{"compound": "cubic SrTiO3(110)/monoclinic In2Ge2O7(010) junction", "method": "ML-r²SCAN+rVV10 with HSE06 band edges", "valence offset (film less substrate) [eV]": 1.06}
{"compound": "trigonal MgBr2(0001)/tetragonal CuAlS2(101) junction, lattice match 2", "method": "ML-r²SCAN+rVV10 with HSE06 band edges", "valence offset (film less substrate) [eV]": -1.82}
{"compound": "rhombohedral TlBiS2(0001)/zircon-type GdVO4(100) junction", "method": "ML-r²SCAN+rVV10 with HSE06 band edges", "remark": "4f levels left out", "valence offset (film less substrate) [eV]": 3.97}
{"compound": "cubic NaF(100)/cubic PtP2(100) junction", "method": "ML-r²SCAN+rVV10 with HSE06 band edges", "valence offset (film less substrate) [eV]": -2.75}
{"compound": "cubic NaCl(100)/cubic MnSe(100) junction", "method": "ML-r²SCAN+rVV10 with HSE06 band edges", "valence offset (film less substrate) [eV]": -3.95}
{"compound": "cubic CdSe(110)/tetragonal AlGaAs2(001) [zincblende (100)] junction", "method": "ML-r²SCAN+rVV10 with HSE06 band edges", "valence offset (film less substrate) [eV]": -0.79}
{"compound": "rhombohedral Sb2Te3(0001)/monoclinic Zn3Mo2O9(10-2) junction", "method": "ML-r²SCAN+rVV10 with HSE06 band edges", "valence offset (film less substrate) [eV]": 2.33}
{"compound": "Fd-3m ZnGa2O4(110) on C2/m Al2O3(100)", "method": "ML-r²SCAN+rVV10 with HSE06 band edges", "valence offset (film less substrate) [eV]": -0.86}
{"compound": "trirutile MgSb2O6(101)/monoclinic Nb2O5(111) junction", "method": "ML-r²SCAN+rVV10 with HSE06 band edges", "valence offset (film less substrate) [eV]": -0.13}
{"compound": "orthorhombic PbZrO3(011)/PbFCl-type CaHBr(001) junction", "method": "ML-r²SCAN+rVV10 with HSE06 band edges", "valence offset (film less substrate) [eV]": 0.57}
{"compound": "Fm-3m CaO(100) on F-43m InP(100)", "method": "ML-r²SCAN+rVV10 with HSE06 band edges", "valence offset (film less substrate) [eV]": -1.99}
{"compound": "tetragonal ZnGa2Se4(100)/perovskite CaSnO3(010) junction", "method": "ML-r²SCAN+rVV10 with HSE06 band edges", "valence offset (film less substrate) [eV]": 0.37}
{"compound": "C2/c ZnSiO3(110) on P4mm BaTiO3(100)", "method": "ML-r²SCAN+rVV10 with HSE06 band edges", "valence offset (film less substrate) [eV]": -1.09}
{"compound": "orthorhombic Sr3GeO(010)/rhombohedral YOF(0001) junction, lattice match 2", "method": "ML-r²SCAN+rVV10 with HSE06 band edges", "valence offset (film less substrate) [eV]": 5.77}
{"compound": "Fm-3m Ba2MgWO6(100) on P4mm SrTiO3(100)", "method": "ML-r²SCAN+rVV10 with HSE06 band edges", "valence offset (film less substrate) [eV]": -0.58}
{"compound": "monoclinic Ta2O5(100)/orthorhombic SrCO3(101) junction", "method": "ML-r²SCAN+rVV10 with HSE06 band edges", "valence offset (film less substrate) [eV]": -0.57}
{"compound": "rock-salt NaI(100)/tetragonal Y2Ge2O7(001) junction", "method": "ML-r²SCAN+rVV10 with HSE06 band edges", "valence offset (film less substrate) [eV]": 2.22}
{"compound": "tetragonal SnO2(101)/palmierite-type Sr3V2O8(0001) junction", "method": "ML-r²SCAN+rVV10 with HSE06 band edges", "valence offset (film less substrate) [eV]": -0.55}
{"compound": "hexagonal BeO(10-10)/tetragonal GeO2(100) junction", "method": "ML-r²SCAN+rVV10 with HSE06 band edges", "valence offset (film less substrate) [eV]": 0.85}
{"compound": "orthorhombic Ag2SeO4(001)/wurtz-stannite Cu2HgSiSe4(110) junction", "method": "ML-r²SCAN+rVV10 with HSE06 band edges", "valence offset (film less substrate) [eV]": -1.13}
{"compound": "tetragonal CaO2(001)/M'-GdTaO4(001) junction", "method": "ML-r²SCAN+rVV10 with HSE06 band edges", "remark": "4f levels left out", "valence offset (film less substrate) [eV]": 1.15}
{"compound": "half-Heusler LiZnN(110)/orthorhombic MgSiN2(010) junction", "method": "ML-r²SCAN+rVV10 with HSE06 band edges", "valence offset (film less substrate) [eV]": 1.28}
{"compound": "R3c BiAlO3(11-20) on P21/m PbTi3O7(100)", "method": "ML-r²SCAN+rVV10 with HSE06 band edges", "valence offset (film less substrate) [eV]": -0.66}
{"compound": "fluorite CaF2(111)/cubic AlP(110) junction", "method": "ML-r²SCAN+rVV10 with HSE06 band edges", "valence offset (film less substrate) [eV]": -5.35}
{"compound": "β-SiB3(010)/orthorhombic Ta3N5(001) junction", "method": "ML-r²SCAN+rVV10 with HSE06 band edges", "valence offset (film less substrate) [eV]": 0.91}
{"compound": "Pm-3m RbGeI3(110) on I-42d CuInS2(110)", "method": "ML-r²SCAN+rVV10 with HSE06 band edges", "valence offset (film less substrate) [eV]": 0.65}
{"compound": "tetragonal Ga2AsP(001) [zincblende (100)]/cubic InP(100) junction", "method": "ML-r²SCAN+rVV10 with HSE06 band edges", "valence offset (film less substrate) [eV]": 0.26}
{"compound": "tetragonal Ba4Sb2O(101)/tetragonal Cu2HgGeS4(103) junction", "method": "ML-r²SCAN+rVV10 with HSE06 band edges", "valence offset (film less substrate) [eV]": 0.53}
{"compound": "TiO2(100) (P42/mnm)/tetragonal Ca3BN3(110) junction", "method": "ML-r²SCAN+rVV10 with HSE06 band edges", "valence offset (film less substrate) [eV]": -2.88}
{"compound": "cubic LiCl(100)/Zn2AsN3(100) (Cmc21) junction", "method": "ML-r²SCAN+rVV10 with HSE06 band edges", "valence offset (film less substrate) [eV]": -1.82}
{"compound": "P4/nmm PbBrF(001) on I-42d CuInSe2(110)", "method": "ML-r²SCAN+rVV10 with HSE06 band edges", "valence offset (film less substrate) [eV]": -2.27}
{"compound": "Pm-3m BaZrO3(100) on P63mc CuBr(10-10)", "method": "ML-r²SCAN+rVV10 with HSE06 band edges", "valence offset (film less substrate) [eV]": -1.52}